Estimates from a network trained on simulations for possibly hypothetical materials.

rhombohedral Fe2O3(0001)/tetragonal KAgO(101) stack / ML-r2SCAN+rVV10 (remark: this method failed a lab check) / ideal work of separation: 1.38 J/m^2
I-42m Cu2ZnGeS4(001) on Fm-3m MgO(100) / ML-r2SCAN+rVV10 (remark: this method failed a lab check) / ideal work of separation: 0.66 J/m^2
monoclinic Pd5B2(100)/tetragonal InGaAs2(112) [zincblende (110)] stack / ML-r2SCAN+rVV10 (remark: this method failed a lab check) / ideal work of separation: 1.85 J/m^2
tetragonal LiOH(001)/hexagonal LaSeF(10-10) stack / ML-r2SCAN+rVV10 (remark: this method failed a lab check) / ideal work of separation: 0.39 J/m^2